Output of a DFT surrogate for materials that may not exist (not calculations):

RuO2(101) contact to SrBi2O4(100) by ML-r2SCAN+rVV10 with HSE06 band edges (remark: this method failed a lab check) => Schottky barrier height for electrons 1.59 eV